At the ML-r²SCAN level, the crystalline Os$_{3}$TiC$_{4}$/Al$_{2}$O$_{3}$ interface, with 4.5 interfacial O atoms per nm² (remark: a learned potential made the glass; this method failed a lab check) shows a gate electrode EWF of 4.56 eV.